Learned estimates of DFT results (not first-principles results):

ML-r2SCAN meta-GGA run on amorphous Al0.62La0.26Si0.07Ti0.05O1.56 (remark: a learned potential made the glass) finished: estimated gap with tail states = 3.65 eV
ML-HSE06 hybrid DFT run on amorphous As0.35Sb0.09Se0.56 (remark: a learned potential made the glass) finished: estimated band gap excluding tail states = 2.08 eV
ML-r2SCAN meta-GGA run on amorphous lanthanum silicon tantalum oxynitride (Si/(La+Si+Ta) = 0.44, Ta/(La+Si+Ta) = 0.05, N/(N+O) = 0.2) (remark: a learned potential made the glass) finished: estimated gap with tail states = 3.41 eV
ML-HSE06 hybrid DFT run on amorphous silicon titanium oxynitride (Ti/(Si+Ti) = 0.32, N/(N+O) = 0.29) (remark: a learned potential made the glass) finished: estimated gap with tail states = 3.06 eV
ML-r2SCAN+D3 run on amorphous Ga0.16As0.3Sb0.27Se0.27 (remark: a learned potential made the glass) finished: estimated band gap excluding tail states = 1.26 eV
ML-HSE06 hybrid DFT run on amorphous silicon magnesium oxynitride (Mg/(Si+Mg) = 0.06, N/(N+O) = 0.32) (remark: a learned potential made the glass) finished: estimated gap with tail states = 4.63 eV
ML-HSE06 hybrid DFT run on amorphous As22Si12Se28Te38 (remark: a learned potential made the glass) finished: estimated band gap excluding tail states = 1.78 eV
ML-r2SCAN meta-GGA run on amorphous Ta0.53Si0.39Sc0.08O2.225 (remark: a learned potential made the glass) finished: estimated gap with tail states = 3.85 eV
ML-r2SCAN meta-GGA run on amorphous Sr50As24Al21Mg5 oxide (remark: a learned potential made the glass) finished: estimated gap with tail states = 3.67 eV
ML-r2SCAN meta-GGA run on amorphous Al58Si27Ta15 oxide (remark: a learned potential made the glass) finished: estimated gap with tail states = 3.95 eV
ML-HSE06 hybrid DFT run on amorphous Si22Te14S64 (remark: a learned potential made the glass) finished: estimated band gap excluding tail states = 2.60 eV
ML-r2SCAN meta-GGA run on amorphous Si80Ti20 oxynitride with 37% N (remark: a learned potential made the glass) finished: estimated gap with tail states = 1.93 eV